GaN/Mg0.125Cd0.1875Zn0.6875O on GaN(0001) was studied in ML-HSE06 + spin-orbit coupling (remark: this method failed a lab check), where its valence band offset of GaN with respect to Mg0.125Cd0.1875Zn0.6875O equals -0.07 eV.
Fm-3m SnTe(111) deposited on Fm-3m Cu(111), lattice match 3 was studied in ML-r2SCAN+rVV10 (remark: this method failed a lab check), where its work of separation W_sep equals 1.26 J/m².
Within ML-DFT-HSE06, NSbTe2 [R-3m, No. 166] is found to have an estimated electronic band gap of 0.08 eV.
a Pnma NiGe(001) contact to C2/m Y2Si2O7(110) was studied in ML-r2SCAN+rVV10 with HSE06 band edges (remark: this method failed a lab check), where its electron barrier height equals 2.21 eV.